Surrogate-model predictions

interface between Ni (001) and graphite-type C (0001) / ML-r2SCAN+rVV10 (remark: this method failed its lab check) / work of interfacial separation per unit area 0.63 J m⁻²
tetragonal AgLaOS (001) on an orthorhombic LaAsTe (001) substrate / ML-r2SCAN+rVV10 / interface separation energy 1.6 J m⁻²
trigonal Ti6O (10-10) on a rock-salt InTe (100) substrate / ML-r2SCAN+rVV10 / interface separation energy 2.41 J m⁻²
Fd-3m ZrMo2(110) on I-4 ZnGa2Se4(100) / ML-r2SCAN+rVV10 (remark: this method failed a lab check: work of separation) / interface separation energy 2.29 J m⁻²